Task: estimate the ML-r²SCAN result for tetragonal Bi₂IrCuAs₂O₂ in No. 115.
Answer: estimated band-gap energy 0.00 eV

Task: estimate the ML-HSE06+SOC result for the GaP₁₋ₓSbₓ (x = 0.6875)/Pt heterojunction, (001) orientation, at the in-plane lattice constant of GaAs (remark: this method failed a lab check).
Answer: conduction band offset Ec(second layer) − Ec(first layer) -0.33 eV

Task: estimate the ML-r2SCAN with HSE06's shift result for amorphous Si₀.₉₁B₀.₀₉O₁.₀₄N₀.₆₁ (remark: a learned potential made the glass; this method failed a lab check).
Answer: estimated E_Tauc 5.31 eV

Q: What does ML-r²SCAN give for a neutral Y vacancy in Y2Pd2In in P4/mbm (Y-rich)?
A: The energy of formation is 3.24 eV.

Task: estimate the ML-r2SCAN+D3 result for amorphous Sb₈Se₃₆S₅₆ (at.%) (remark: a learned potential made the glass).
Answer: formation energy per atom 0.06 eV atom⁻¹

Q: What does ML-r2SCANh give for orthorhombic Ba₃Al₁₂S₂₀ in No. 31?
A: The estimated band-gap energy is 3.63 eV.

Q: What does ML-r2SCAN with HSE06 band edges give for Pt3Zn on 3C-SiC(110) (remark: this method failed a lab check)?
A: The Ec − EF at the interface is 0.67 eV.

Task: estimate the ML-r2SCAN+rVV10 result for rhombohedral W₆MoSe₆S₈ in No. 146.
Answer: compression modulus 54 GPa